Hi all, just a reminder that the ML-estimated elastic constant C12 of AlCrAu$_2$ is 120 GPa. Does anyone have the ML-estimated elastic constant c12 of Sr$_{1.97}$Mg$_{0.03}$H$_3$Br handy?
It's 20 GPa.